Machine-learning estimates, not calculations

Task: estimate the surrogate HSE06 result for lanthanum on the hafnium site next to a Li_i interstitial in polar orthorhombic HfO2 (Pca21) (remark: shallow levels aren't counted).
Answer: ε(+1/0) referenced to the valence band edge 0.61 eV